Estimated by a model fitted to DFT

Task: estimate the ML-predicted DFT-HSE06 result for an interstitial Na atom adjacent to a substitutional Li impurity at the B site in BN in F4̄3m, No. 216.
Answer: binding energy (positive = bound) for Li_B⁰ + Naᵢ⁺ → (Li_B-Naᵢ)⁺ 1.22 eV

Task: estimate the estimated DFT-HSE06 result for a Hf interstitial adjacent to a substitutional Ti impurity at the Hf site in monoclinic HfO₂ in P2₁/c, No. 14 (remark: shallow levels aren't counted).
Answer: charge-state transition level (3+/2+) referenced to the VBM 3.13 eV

Q: What does ML-estimated DFT-HSE06 give for Ga on W's site next to O on Se's site in 2H-WSe2 in P63/mmc (remark: shallow levels aren't counted)?
A: The charge-state transition level (0/−) referenced to the VBM is 0.18 eV.

Task: estimate the surrogate DFT-r2SCAN result for Ge interstitial migration in bixbyite Sc₂O₃ in Ia3̄, No. 206 (net charge +4).
Answer: migration barrier 1.99 eV

Task: estimate the estimated DFT-HSE06 result for a Sn-site vacancy adjacent to a substitutional Ge impurity at the Sn site in romarchite (SnO).
Answer: binding energy (positive = bound) for neutral pair from neutral constituents 0.32 eV

Q: What does ML-DFT-HSE06 give for a Zn interstitial adjacent to a substitutional Sc impurity at the Zn site in wurtzite ZnO (remark: shallow levels aren't counted)?
A: The charge-state transition level (3+/+) referenced to the VBM is 2.2 eV.

Q: What does ML-DFT-HSE06 give for an interstitial Ni atom adjacent to a Si substitutional in cubic diamond (C) (remark: shallow levels aren't counted)?
A: The charge-state transition level (0/−) under the CBM is 0.94 eV.

Q: What does estimated DFT-HSE06 give for Ag on Zr's site next to La on Zr's site in HfZrO4 in Pc (an ordered alloy)?
A: The binding energy (positive = bound) for neutral pair from neutral constituents is 0.91 eV.

Q: What does ML-predicted DFT-HSE06 give for a Mg substitutional adjacent to an Al substitutional in Ge-I (remark: shallow levels aren't counted)?
A: The charge-state transition level (−/2−) referenced to the VBM is 0.3 eV.

Task: estimate the ML-DFT-r2SCAN result for Pd interstitial migration in bixbyite In₂O₃ in Ia3̄, No. 206 (net charge +4).
Answer: migration barrier 1.75 eV

Task: estimate the ML-DFT-HSE06 result for a substitutional Nb impurity at the Si site adjacent to a substitutional Cr impurity at the Si site in zincblende SiGe (ordered arrangement of the alloy atoms).
Answer: binding energy (positive = bound) for neutral pair from neutral constituents 0.24 eV

Task: estimate the ML-DFT-HSE06 result for Ag on C's site next to P on C's site in 4H-SiC in P63mc.
Answer: binding energy (positive = bound) for Ag_C⁰ + P_C⁺ → (Ag_C-P_C)⁺ 0.22 eV

Task: estimate the ML-predicted DFT-HSE06 result for Au interstitial migration in rhombohedral TaLiO₃ in R3c, No. 161 (doubly positive).
Answer: migration barrier 1.66 eV

Q: What does estimated DFT-r2SCAN give for S interstitial migration in wurtzite GaN in P6₃mc, No. 186 (doubly positive)?
A: The migration barrier is 1.27 eV.

Q: What does ML-predicted DFT-HSE06 give for B on Mo's site next to interstitial H in 2H-MoS2 in P63/mmc?
A: The binding energy (positive = bound) for B_Mo²⁻ + Hᵢ⁰ → (B_Mo-Hᵢ)²⁻ is 2.1 eV.

Q: What does ML-DFT-HSE06 give for a substitutional Ga impurity at the Be site adjacent to a substitutional Cd impurity at the Be site in wurtzite BeO in P6₃mc, No. 186?
A: The binding energy (positive = bound) for E_F at the CBM is -1.03 eV.

Q: What does surrogate DFT-r2SCAN give for Co interstitial migration in bixbyite Y₂O₃ in Ia3̄, No. 206 (net charge 0)?
A: The migration barrier is 0.76 eV.

Task: estimate the estimated DFT-r2SCAN result for Fe interstitial migration in orthorhombic Si₂N₂O in Cmc2₁, No. 36 (singly positive).
Answer: migration barrier 0.42 eV

Task: estimate the ML-estimated DFT-HSE06 result for Cl on O's site next to P on Ga's site in β-Ga2O3 in C2/m (remark: shallow levels aren't counted).
Answer: charge-state transition level (3+/+) referenced to the VBM 2.94 eV

Q: What does ML-estimated DFT-r2SCAN give for P interstitial migration in hexagonal La₂O₃ in P3̄m1, No. 164 (triply positive)?
A: The migration barrier is 1.68 eV.

Q: What does estimated DFT-HSE06 give for a substitutional Zn impurity at the Si site adjacent to a substitutional P impurity at the Hf site in hafnon (HfSiO₄)?
A: The binding energy (positive = bound) for P_Hf⁺ + Zn_Si²⁻ → (P_Hf-Zn_Si)⁻ is 1.52 eV.

Task: estimate the ML-estimated DFT-HSE06 result for V_Ga-mediated Hf_Ga diffusion in zincblende GaSb in F4̄3m, No. 216 (net charge 0).
Answer: migration barrier 1.93 eV

Q: What does ML-DFT-HSE06 give for an As-site vacancy adjacent to a substitutional K impurity at the Al site in zincblende AlAs in F4̄3m, No. 216?
A: The binding energy (positive = bound) for neutral pair from neutral constituents is 3.01 eV.

Task: estimate the ML-predicted DFT-HSE06 result for a substitutional P impurity at the Al site adjacent to a substitutional Ca impurity at the Al site in alpha-Al₂O₃ (remark: shallow levels aren't counted).
Answer: charge-state transition level (3+/2+) referenced to the VBM 0.06 eV

Task: estimate the ML-DFT-HSE06 result for a substitutional P impurity at the Zr site adjacent to a substitutional N impurity at the O site in m-ZrO₂ (remark: shallow levels aren't counted).
Answer: charge-state transition level (4+/3+) referenced to the VBM 1.86 eV

Task: estimate the ML-DFT-HSE06 result for Zr migration by the interstitial mechanism in ZnSe in F-43m (zinc-blende, charge 0).
Answer: migration barrier 1.4 eV

Q: What does ML-DFT-HSE06 give for a substitutional Ga impurity at the Si site adjacent to a substitutional As impurity at the O site in low quartz (SiO₂) (remark: shallow levels aren't counted)?
A: The charge-state transition level (0/−) referenced to the VBM is 4.19 eV.

Q: What does ML-DFT-r2SCAN give for Mn interstitial migration in ordered zincblende GaInAs₂ in P4̄m2, No. 115 (net charge 0)?
A: The migration barrier is 0.35 eV.

Q: What does surrogate DFT-HSE06 give for Sr on La's site next to interstitial Li in rhombohedral LaAlO3 in R-3c?
A: The binding energy (positive = bound) for Sr_La⁻ + Liᵢ⁺ → (Sr_La-Liᵢ)⁰ is 0.22 eV.

Q: What does ML-predicted DFT-HSE06 give for a substitutional Se impurity at the N site adjacent to a substitutional Sb impurity at the Al site in 2H-AlN (remark: shallow levels aren't counted)?
A: The charge-state transition level (+/0) referenced to the VBM is 4.57 eV.

Task: estimate the estimated DFT-HSE06 result for Sn interstitial migration in cuprite Cu₂O in Pn3̄m, No. 224 (net charge +4).
Answer: migration barrier 1.11 eV

Q: What does surrogate DFT-HSE06 give for a substitutional Si impurity at the O site adjacent to a substitutional Mg impurity at the Ti site in anatase TiO₂ in I4₁/amd, No. 141 (remark: shallow levels aren't counted)?
A: The charge-state transition level (0/2−) referenced to the VBM is 3.32 eV.